Surrogate-model predictions

estimated HSE06 gives P on Hf's site next to Y on Hf's site in ferroelectric orthorhombic HfO2 an energy gain upon P_Hf(-3) + Y_Hf(-1) → P_Hf–Y_Hf(-4) of -0.12 eV.